Machine-learning estimates, not calculations

alpha-GaN, single W atom replacing Ga next to an extra Cl atom between lattice sites by surrogate HSE06 (remark: shallow levels aren't counted) => transition level for +3/+2 relative to the VBM 0.83 eV
wurtzite BeO (space group P63mc), Cl substituting for O directly beside the Be vacancy by ML-predicted HSE06 (remark: shallow levels aren't counted) => ε(0/-1) referenced to the valence band edge 2.29 eV
2H-WS2 (space group P63/mmc), Nb occupying one W site and the P-on-S substitution on neighbouring sites by surrogate HSE06 (remark: shallow levels aren't counted) => (0/-1) level measured from the valence band maximum 0.29 eV
C (space group Fd-3m), nearest-neighbour pair of the Cr interstitial and a single Li interstitial by ML-estimated HSE06 (remark: shallow levels aren't counted) => transition level above valence band (+2/+1) 2.08 eV
α-Al2O3 (space group R-3c), Y occupying one Al site adjacent to one Li atom in place of a host Al atom by ML-predicted HSE06 (remark: shallow levels aren't counted) => transition level above valence band (+2/+1) 0.31 eV
o-HfO2 (space group Pca21), nearest-neighbour pair of the K_i defect and Ta on the Hf sublattice by ML-HSE06 (remark: shallow levels aren't counted) => location of ε(-3/-4) above the valence band edge 5.4 eV
4H-SiC, Te_Si-V_Si pair by estimated HSE06 (remark: shallow levels aren't counted) => thermodynamic +2/+1 level above the valence band 0.07 eV
HfSiO4 (space group I41/amd), missing Si atom beside Cl in place of one O atom by estimated HSE06 (remark: shallow levels aren't counted) => E(+2/+1) − E_VBM 1.08 eV
hexagonal La2O3 (space group P-3m1), carbon interstitial beside a nitrogen atom occupying an oxygen site by surrogate HSE06 (remark: shallow levels aren't counted) => ε(+8/+3) referenced to the valence band edge 1.09 eV
zircon, ZrSiO4, Sr occupying one Zr site and a vacant O site on neighbouring sites by surrogate HSE06 (remark: shallow levels aren't counted) => 0/-2 ionization level above the VBM 4.15 eV
MgO (space group Fm-3m), Ni at a site normally held by Mg in the first coordination shell of one O atom in an interstitial position by surrogate HSE06 (remark: shallow levels aren't counted) => location of ε(+1/0) above the valence band edge 1.37 eV
diamond-cubic Ge (space group Fd-3m), O_Ge-Be_i pair by estimated HSE06 (remark: shallow levels aren't counted) => +2/0 level, VBM-referenced 0.16 eV
zinc-blende InP (space group F-43m), first-neighbour pair formed by O at a site normally held by P and a single B atom replacing In by ML-estimated HSE06 (remark: shallow levels aren't counted) => transition level above valence band (+1/0) 1.22 eV
monoclinic ZrO2 (space group P21/c), W_Zr substitutional defect directly beside the Ga_Zr substitutional defect by ML-HSE06 (remark: shallow levels aren't counted) => -2/-3 charge-state transition energy above the VBM 5.18 eV
quartz-type GeO2, F substituting for O paired with a Ti_Ge substitution by ML-predicted HSE06 (remark: shallow levels aren't counted) => energy of the +1/-1 transition above the valence band top 4.29 eV
bixbyite In2O3, 1NN complex of Li at a site normally held by In with As substituting for O by ML-estimated HSE06 (remark: shallow levels aren't counted) => transition level for +4/+3 relative to the VBM 1.28 eV
HfZrO4 (space group Pc), vacancy on the O sublattice as a nearest neighbour of K substituting for Hf, an ordered alloy by estimated HSE06 (remark: shallow levels aren't counted) => transition level above valence band (-3/-5) 5.5 eV